A machine-learned model estimated all of the following values to approximate the stated functional; they are not calculations or measurements. Some random noise has been added.

For one boron atom in place of a host Ge atom at the interface between IrO$_{2}$ and Ge (100) (remark: an idealized interface), we find the ML-predicted r2SCAN energy of segregation (dopant at the optimal interface site minus dopant in the semiconductor) to be about -1.0 eV.
Result for gallium at a site normally held by Si where Mo$_{3}$Ge (A15) meets Si (111) (remark: an idealized interface), ML-predicted r2SCAN level, interface segregation energy (referenced to the dopant inside the semiconductor, negative if the best interface site attracts it): -1.0 eV.
In the ML-predicted r2SCAN description of substitutional sulfur on the Si site at the buried interface of CaGe-covered Si (110) (remark: an idealized interface), the segregation energy (best interface site versus semiconductor bulk, negative values favour pile-up) is -2.6 eV.
Evaluating the segregation energy per dopant atom for substitutional germanium in the interfacial region of TiGe$_{2}$ (C54)/Si (111) (remark: an idealized interface) with ML-predicted r2SCAN gives about -0.39 eV.
The ML-predicted r2SCAN prediction for the dopant segregation energy (positive if the dopant prefers the semiconductor interior to every interface site) of aluminum at a site normally held by Ge at the interface of LaCu$_{2}$ on Ge (110) (remark: an idealized interface) is -0.33 eV.
The ML-predicted r2SCAN data give the interface segregation energy (referenced to the dopant inside the semiconductor, negative if the best interface site attracts it) for one scandium atom in an interstitial position at the interface of Si (100) with an overlayer of amorphous TiO$_{2}$ (remark: an idealized interface; a learned potential made the glass) as -3.7 eV.
Method: ML-predicted r2SCAN; property: segregation energy (best interface site versus semiconductor bulk, negative values favour pile-up); structure: the W_i defect at the plane of contact between Sc and SiGe (100) (remark: an idealized interface); value: -1.74 eV.
Next is substitutional tellurium on the Ge site placed at the Ti$_{3}$Ir (relaxed from COD 1537950)-on-Ge (111) interface (remark: an idealized interface), where ML-predicted r2SCAN puts the interfacial segregation energy (energy at the preferred interface site, taking the semiconductor interior as zero) at about -2.14 eV.
The segregation energy (final minus initial energy as the dopant leaves the semiconductor interior for the best interface site) that ML-predicted r2SCAN assigns to sulfur substituting for Si at the interface of amorphous SrO on SiGe (100) (remark: an idealized interface; a learned potential made the glass) is -1.07 eV.
For a system consisting of Gd$_{5}$Si$_{3}$ (relaxed from COD 1533596) on Ge (111) with one boron atom in place of a host Ge atom at the interface (remark: an idealized interface), the ML-predicted r2SCAN interface segregation energy (referenced to the dopant inside the semiconductor, negative if the best interface site attracts it) is -0.3 eV.
The ML-predicted r2SCAN prediction for the segregation energy (dopant energy at the best interface site minus that inside the semiconductor) of interstitial sodium at the TaAl$_{3}$/Si (100) interface (remark: an idealized interface) is 0.0 eV.
The ML-predicted r2SCAN prediction for the solute segregation energy (energy with the dopant at its preferred interface site less that with it in the semiconductor) of the Se_Ge substitutional defect in the interfacial region of RhO$_{2}$/Ge (111) (remark: an idealized interface) is -2.17 eV.
Within the ML-predicted r2SCAN approximation, the bulk-to-interface transfer energy (dopant energy at the best interface site minus that in the semiconductor) for one nitrogen atom in place of a host Si atom at the boundary between Si (100) and a film of YRh$_{2}$ (remark: an idealized interface) takes the value -2.53 eV.
Note that the ML-predicted r2SCAN bulk-to-interface transfer energy (dopant energy at the best interface site minus that in the semiconductor) for a single oxygen interstitial at the interface of SiGe (110) with an overlayer of Cd (remark: an idealized interface) is about -1.48 eV.
Estimated dopant segregation energy for a substitutional bismuth atom where ErAu meets Si (111) (remark: an idealized interface) (ML-predicted r2SCAN): -0.90 eV.
Entry for the platinum interstitial at the interface of Si (100) with an overlayer of HfGe$_{2}$ (remark: an idealized interface): ML-predicted r2SCAN segregation energy (negative when the best interface site is more stable than a site inside the semiconductor) = -1.8 eV.
For a system consisting of a substitutional tin atom in the interfacial region of amorphous Tm$_{0.9}$Zn$_{0.1}$O$_{1.45}$/Ge (100) (remark: an idealized interface; a learned potential made the glass), the ML-predicted r2SCAN segregation energy per dopant atom is -0.1 eV.
The ML-predicted r2SCAN result for the interface segregation energy (lowest-energy interface site minus semiconductor bulk site) of a single lithium interstitial where Y$_{5}$Ge$_{3}$ (Mn5Si3 type) meets Si (100) (remark: an idealized interface) is about -0.2 eV.
